Machine-learning estimates, not calculations

Crystal & Theory & Work of separation [J/m²] \\
\hline
P63/mmc Be(0001) on Fm-3m Ir(110) & ML-r²SCAN+rVV10 & 5.24 \\